Estimates from a network trained on simulations for possibly hypothetical materials (not simulated directly):

ML-r²SCAN run on RuEuCa₂O₆ in No. 7 finished: mh* = 11.3 m_0
ML-r²SCAN run on Ag₃InZnN₆O₇ in No. 1 finished: mh* = 3.7 m_0
ML-r²SCAN run on UCaLiN₃ in No. 11 finished: mh* = 1.85 m_0
ML-r²SCAN run on V₂AgO₆ in No. 15 finished: mh* = 4.0 m_0
ML-r²SCAN run on K2SrOsO4 in I-4m2 finished: mh* = 6.4 m_0
ML-r²SCAN+rVV10 run on Pb₂Bi₂ScNa₇Cs₂ in No. 72 finished: mh* = 1.01 m_0
ML-r²SCAN+rVV10 run on Sc(OH)I₂·5H₂O in No. 2 finished: mh* = 5.0 m_0
ML-r²SCAN+rVV10 run on ordered Na₂AgSb₀.₅P₀.₅ in No. 38 finished: mh* = 0.60 m_0
ML-r²SCAN+rVV10 run on CeCsSiS₄ in No. 62 finished: mh* = 28.5 m_0
ML-r²SCAN+U run on Fr2CuOF5 in P2 finished: mh* = 22.4 m_0
ML-r²SCAN run on AlYAg₂S₄ in No. 82 finished: mh* = 2.46 m_0
ML-r²SCAN run on Sn₂Cr₂O₁₂S in No. 9 finished: mh* = 8.9 m_0
ML-r²SCAN+rVV10 run on Bi₄In₉B₃Te₁₂S₁₂ in No. 85 finished: mh* = 1.37 m_0
ML-r²SCAN run on BiLu₃O₃ in No. 12 finished: mh* = 0.262 m_0
ML-r²SCAN+U run on ZnCF₆ in No. 163 finished: mh* = 9.8 m_0
ML-r²SCAN+U+rVV10 run on TlFe2H2I6 in P1 finished: mh* = 3.6 m_0